Properties predicted by machine learning for real and hypothetical materials.

Mg6Ni5Rh [Cmmm] by ML-r²SCAN => charge-current spin polarization Pj 27 %
Ce3Th2O9 [Cm] by ML-r2SCAN+U => charge-current spin polarization Pj 100 %
Mg2NiFeO6 [C2/m] by ML-r2SCAN+U => charge-current spin polarization Pj 100 %
Mn6CoRu [P4/mmm] by ML-r²SCAN => charge-current spin polarization Pj -9 %
Ti2Ni2IrPtGe2 [P-4m2] by ML-r²SCAN => charge-current spin polarization Pj 15 %
ErRuTl [P-62m] by ML-r²SCAN (remark: 4f moments left out) => charge-current spin polarization Pj 10 %
Ti4Mn8ZnCo3Pt2 [F-43m] by ML-r²SCAN => charge-current spin polarization Pj 27 %
ordered Al0.6Ga0.4Fe6Ge [P-6] by ML-r²SCAN => charge-current spin polarization Pj 74 %
V5Cr4Ni [P4/mmm] by ML-r²SCAN => charge-current spin polarization Pj -14 %
ScZr2Ir4Zn [R-3m] by ML-r²SCAN => charge-current spin polarization Pj 56 %
RuSn3Cr8S16 [R3m] by ML-r²SCAN => charge-current spin polarization Pj 74 %
DyCo2B5Pt6 [R-3m] by ML-r²SCAN (remark: 4f moments left out) => charge-current spin polarization Pj 10 %
RbPdPuS3 [P2_1/m] by ML-r2SCAN+rVV10 => charge-current spin polarization Pj 54 %
Nb6Ru6N [Fd-3m] by ML-r²SCAN => charge-current spin polarization Pj 3 %
Ra2Fe17H3 [R-3m] by ML-r²SCAN => charge-current spin polarization Pj 69 %
La2Fe8Ge2Ir3W3 [Pc] by ML-r²SCAN => charge-current spin polarization Pj 17 %
Mo2MnNiIr2Sn2 [C2/m] by ML-r²SCAN => charge-current spin polarization Pj 8 %
Y5Zr4Mn4 [I4/m] by ML-r²SCAN => charge-current spin polarization Pj 14 %
CeAuPH [P-3m1] by ML-r²SCAN => charge-current spin polarization Pj 8 %
Zn3Cr3O8 [R-3m] by ML-r2SCAN+U => charge-current spin polarization Pj 100 %
Rb2Co2MnS4 [C2/m] by ML-r2SCAN+rVV10 => charge-current spin polarization Pj 8 %
HfVTa [I4/mmm] by ML-r²SCAN => charge-current spin polarization Pj 3 %
CoNiRhPt [Pmmm] by ML-r²SCAN => charge-current spin polarization Pj 26 %
Fe4GaGe [Pmc21] by ML-r²SCAN => charge-current spin polarization Pj 74 %
ZnIr2 [Pmn21] by ML-r²SCAN => charge-current spin polarization Pj 10 %
Zn3Cu2Te15Pt4 [I4/mcm] by ML-r²SCAN => charge-current spin polarization Pj 12 %
Ti2Al2In3Ru4 [R-3m] by ML-r²SCAN => charge-current spin polarization Pj 10 %
CuNi2Ir3 [C2/m] by ML-r²SCAN => charge-current spin polarization Pj 4 %
Ce2AgP2N [C2/m] by ML-r²SCAN => charge-current spin polarization Pj 19 %
VNiIrCr [C2/m] by ML-r²SCAN => charge-current spin polarization Pj -4 %
LaTaNi2Si2 [P63/mmc] by ML-r²SCAN => charge-current spin polarization Pj 7 %
Sr2IrO4 [P-62m] by ML-r²SCAN => charge-current spin polarization Pj -98 %